1. LiEuNiF6 in P-31c, (0001) face, from the bulk band edges: ML-HSE06 ionization energy 9.46 eV
2. ScSnSbS5 in C2/m, (1 0 1) face, from the bulk band edges: ML-HSE06 ionization energy 5.91 eV
3. Ba2Sr2P2O in Aem2, (1 0 0) face, from the bulk band edges: ML-HSE06 ionization energy 2.89 eV
4. KNa2LiBiO6 in P-1, (0 0 1) face, from the bulk band edges: ML-r2SCAN ionization energy 3.84 eV
5. Er(ONa)3 in P63/m, (0001) face, from the bulk band edges: ML-r2SCAN (remark: 4f levels left out) ionization energy 4.10 eV
6. LaMn4O(BO3)3 in Cm, (0 1 0) face, from the bulk band edges: ML-HSE06 ionization energy 5.56 eV
7. zinc(II) carbonate (ZnCO3) in Pnma, (1 0 1) face, from the bulk band edges: ML-r2SCAN ionization energy 7.18 eV
8. CaHg(CO3)2 in R-3, (0001) face, from the bulk band edges: ML-HSE06 ionization energy 7.56 eV
9. Gd2S3O12 in P-421m, (1 0 0) face, from the bulk band edges: ML-HSE06 ionization energy 9.57 eV
10. Sr3In2O6 in R-3c, (10-14) face, from the bulk band edges: ML-r²SCAN+U ionization energy 4.40 eV
11. KAgO in I4/mmm, (1 0 1) face, from the bulk band edges: ML-r²SCAN+rVV10 ionization energy 3.09 eV
12. Ba16NbCu8Ir7O48 in P-3m1, (0001) face, from the bulk band edges: ML-r²SCAN+U ionization energy 4.46 eV
13. Mg2SbN3 in Cmc21, (110) surface, from the bulk band edges: ML-r2SCAN ionization energy 5.59 eV
14. Sr3NbAs3O in Pnma, (001) surface, from the bulk band edges: ML-HSE06 ionization energy 4.04 eV
15. FrMgSb in Pnma, (1 0 0) face, from the bulk band edges: ML-r²SCAN+rVV10 ionization energy 1.89 eV
16. CaSn2O5 in Cmcm, (0 0 1) face, from the bulk band edges: ML-r2SCAN ionization energy 6.02 eV
17. SrVO3 in P21/m, (1 1 -1) face, from the bulk band edges: ML-HSE06 ionization energy 5.18 eV
18. CrBiO4F in P4/nmm, (0 0 1) face, from the bulk band edges: ML-r²SCAN+U ionization energy 8.30 eV
19. BT2 (BaTi2O5) in C2/m, (0 0 1) face, from the bulk band edges: ML-r2SCAN ionization energy 4.31 eV
20. GaAl8N9 in P3m1, (01-12) face, from the bulk band edges: ML-r2SCAN ionization energy 6.08 eV
21. strontium carbonate (SrCO3) in R-3c, (10-14) face, from the bulk band edges: ML-r2SCAN ionization energy 6.05 eV
22. Na2TiO2S in C2/c, (1 1 0) face, from the bulk band edges: ML-HSE06 ionization energy 5.66 eV
23. trirutile Cr2MoO6, (1 0 1) face, from the bulk band edges: ML-r²SCAN+U ionization energy 6.31 eV
24. Ba3Tl4O9 in R32, (10-11) face, from the bulk band edges: ML-r2SCAN ionization energy 4.97 eV
25. SrZr2O5 in C2/m, (1 1 -1) face, from the bulk band edges: ML-r2SCAN ionization energy 5.78 eV
26. Sb8O23 in P2/c, (11-1) surface, from the bulk band edges: ML-r²SCAN+U ionization energy 7.77 eV
27. antimony dioxide (SbO2) in C2/m, (1 0 0) face, from the bulk band edges: ML-HSE06 ionization energy 6.45 eV
28. MgFeF5 in P21/c, (010) surface, from the bulk band edges: ML-HSE06 ionization energy 10.73 eV
29. La2NiO4 in Cmce, (1 1 0) face, from the bulk band edges: ML-HSE06 ionization energy 3.70 eV
30. Sr8Ta4S9O9 in P-3c1, (10-10) face, from the bulk band edges: ML-r2SCAN ionization energy 5.05 eV
31. potassamide (KNH2) in P21/m, (1 0 0) face, from the bulk band edges: ML-r²SCAN+rVV10 ionization energy 3.35 eV
32. RuAs2 in Pnnm, (110) surface, from the bulk band edges: ML-r2SCAN ionization energy 5.38 eV